Task: estimate the ML-r²SCAN+rVV10 with HSE06 band edges result for Cmcm NiB(010) on Pna21 BeSiN2(010) (remark: this method failed a lab check).
Answer: electron barrier 3.9 eV

Task: estimate the ML-r²SCAN+rVV10 with HSE06 band edges result for hexagonal La$_{10}$Si$_{8}$O$_{3}$(10$\bar{1}$0) on a trigonal HfS$_{2}$(0001) substrate (remark: this method failed a lab check).
Answer: electron barrier 0.2 eV